These calculated values have been blurred a little, so none is exact

4H-SiC, first-neighbour pair formed by an interstitial O atom and the C_Si substitutional defect by approximate HSE06 (remark: C_Si–O_i(+1) can rearrange into a lower defect; C_Si–O_i can rearrange into a lower defect) → +1/0 charge-state transition energy above the VBM 0.91 eV
monoclinic ZrO2 (P21/c), one Hf atom in place of a host Zr atom next to an empty Zr lattice site by approximate HSE06 (remark: the host may rearrange around Hf_Zr–v_Zr(0); Hf_Zr–v_Zr can rearrange into a lower defect; the host may rearrange around v_Zr(0); v_Zr can rearrange into a lower defect) → fixed-charge binding energy (q = 0) -0.09 eV
monoclinic HfO2, V_Hf defect with Zr substituting for Hf as its nearest neighbour by approximate HSE06 (remark: the host may rearrange around Zr_Hf–v_Hf(+1); a lower state of Zr_Hf–v_Hf(+1) may be missing; v_Hf(+1) can rearrange into a lower defect; the host may rearrange around v_Hf(+1); a lower state of v_Hf(+1) may be missing) → complex binding energy for total charge +1 -0.07 eV